Estimates, from a fitted model

# ML-estimated lattice component of the thermal conductivity [W/(m K)]; ML-estimated Debye characteristic temperature [K]; ML-estimated thermal conductivity [W/m·K]; ML-estimated highest optical phonon frequency [cm⁻¹]; ML-estimated hardness [GPa]
Ho4Zn4Ag2O9: 3.46, 340, 2.61, 629, 6.6
Ba0.94In0.4832Bi11.5968Ru4: 0.78, 170, 0.73, 186, 2.17
CeMgBe2NiSb4: 2.89, 270, 2.86, 452, 4.50
SnCu3P7 (P2_1/m, No. 11): 3.57, 390, 3.18, 444, 6.3
TiZnSb2: 4.86, 250, 7.0, 263, 4.03
Ag2EuSiSe4: 0.405, 170, 0.58, 391, 1.64
Gd3Ru: 2.13, 170, 4.04, 160, 2.01
VCs3Te4: 0.491, 100, 0.61, 296, 0.82
Sr2.99Ca0.01AlSb3: 1.07, 220, 1.08, 277, 2.54
Bi2SeI: 0.72, 130, 0.62, 156, 0.74
SiPtSb6: 1.95, 230, 1.68, 291, 3.41
CuNbSeS: 2.65, 260, 1.63, 394, 3.04
GaP0.5Sb0.5: 16.3, 340, 11.1, 357, 6.7
OsAs2S: 10.9, 290, 9.4, 393, 6.2
Nb0.86CoSb0.8As0.2: 4.13, 370, 5.6, 299, 7.5
Ta7.05Ni1.95P4: 9.6, 360, 8.9, 437, 13.6